Estimates from a network trained on simulations for materials that may not exist.

When Sr2LaCrSn2O12 in Cm is calculated with ML-r²SCAN+U and HSE06, the R (below Eg) is 0.110.
When tetragonal B₄NiGa in I422, no. 97 is calculated with ML-DFT (r2SCAN), the intensity reflection coefficient at 650 nm is 46.3 %.